Task: estimate the ML-r²SCAN with HSE06 band edges result for S on Co's site in HgCo2S4 (space group Fd-3m) (remark: further charges may be stable).
Answer: (0/-) charge transition level above the VBM 1.2 eV

Task: estimate the ML-HSE06 result for the C_O defect in Bi₆Ti₃TeO₁₈ (space group P1) (remark: further charges may be stable).
Answer: (0/-) charge transition level above the VBM 2.6 eV

Task: estimate the ML-r²SCAN with HSE06 band edges result for the P_S defect in Ga₂S₃ (space group P6₁) (remark: further charges may be stable).
Answer: (0/-) charge transition level above the VBM 0.8 eV

Q: What does ML-r²SCAN with HSE06 band edges give for the V_La defect in La₄Zr₃O₁₂ (space group P1) (remark: further charges may be stable)?
A: The (0/-) charge transition level above the VBM is 1.6 eV.

Task: estimate the ML-r²SCAN with HSE06 band edges result for the Mn_Ti defect in PbTi₃O₇ (space group P2₁/m) (remark: further charges may be stable).
Answer: (0/-) charge transition level above the VBM 1.7 eV

Task: estimate the ML-r²SCAN+rVV10 with HSE06 band edges result for the V_Mg defect in Cu₂MgGeTe₃S (space group Cm) (remark: further charges may be stable).
Answer: (0/-) charge transition level above the VBM 0.0 eV

Task: estimate the ML-r²SCAN with HSE06 band edges result for N on O's site in ZrO2 (space group Pca21) (remark: further charges may be stable).
Answer: (0/-) charge transition level above the VBM 2.2 eV

Task: estimate the ML-HSE06 result for the N_Se defect in Zr₃Sn₂Se₈ (space group C2/m) (remark: further charges may be stable).
Answer: (0/-) charge transition level above the VBM 0.0 eV

Task: estimate the ML-r²SCAN+rVV10 with HSE06 band edges result for the Hᵢ defect in AuCl (space group I4₁/amd) (remark: further charges may be stable).
Answer: (0/-) charge transition level above the VBM 1.1 eV

Q: What does ML-DD-RSH-CAM give for the Al_Zr defect in ordered Zr₀.₅Ti₀.₅O₂ (space group P2/c) (remark: further charges may be stable)?
A: The (0/-) charge transition level above the VBM is 1.6 eV.

Q: What does ML-HSE06 give for the C_N defect in ordered Sc₀.₁₂₅Ga₀.₈₇₅N (space group Cm) (remark: further charges may be stable)?
A: The (0/-) charge transition level above the VBM is 1.0 eV.

Q: What does ML-r²SCAN with HSE06 band edges give for the N_P defect in GaP (space group P6₃mc) (remark: further charges may be stable)?
A: The (0/-) charge transition level above the VBM is 2.1 eV.

Task: estimate the ML-HSE06 result for Te on C's site in Sc4C3 (space group I-43d) (remark: further charges may be stable).
Answer: (0/-) charge transition level above the VBM 1.2 eV

Q: What does ML-HSE06 give for the W_Si defect in ordered ZnSn₀.₅Si₀.₅As₂ (space group I-4) (remark: further charges may be stable)?
A: The (0/-) charge transition level above the VBM is 1.1 eV.

Task: estimate the ML-r²SCAN+rVV10 with HSE06 band edges result for the Mg_U defect in Gd₂US₅ (space group Pnma) (remark: further charges may be stable).
Answer: (0/-) charge transition level above the VBM 0.4 eV

Task: estimate the ML-r²SCAN with HSE06 band edges result for interstitial P in Mg3P2 (space group P42/nmc) (remark: further charges may be stable).
Answer: (0/-) charge transition level above the VBM 1.4 eV

Q: What does ML-HSE06 give for the Mg_K defect in KMgP₃S₉ (space group P6₃/mmc) (remark: further charges may be stable)?
A: The (0/-) charge transition level above the VBM is 2.6 eV.

Task: estimate the ML-HSE06 result for Li on Cd's site in CdTe (space group P63mc) (remark: further charges may be stable).
Answer: (0/-) charge transition level above the VBM 0.1 eV

Task: estimate the ML-HSE06 result for O on Br's site in PrOBr (space group P4/nmm) (remark: further charges may be stable; 4f levels left out).
Answer: (0/-) charge transition level above the VBM 2.1 eV

Q: What does ML-DD-RSH-CAM give for Te vacancy in Ca2TeSe (space group R3m) (remark: further charges may be stable)?
A: The (0/-) charge transition level above the VBM is 3.8 eV.

Q: What does ML-r²SCAN with HSE06 band edges give for the N_S defect in wurtzite-stannite Cu₂ZnSiS₄ (remark: further charges may be stable)?
A: The (0/-) charge transition level above the VBM is 0.7 eV.

Q: What does ML-r²SCAN with HSE06 band edges give for In on N's site in Y2InN3 (space group C2/c) (remark: further charges may be stable)?
A: The (0/-) charge transition level above the VBM is 1.9 eV.

Task: estimate the ML-HSE06 result for the V_P defect in Ba₃AsP₂ (space group P-62m) (remark: further charges may be stable).
Answer: (0/-) charge transition level above the VBM 0.9 eV

Task: estimate the ML-r²SCAN with HSE06 band edges result for C on P's site in FeP2 (space group Pnnm) (remark: further charges may be stable).
Answer: (0/-) charge transition level above the VBM 1.0 eV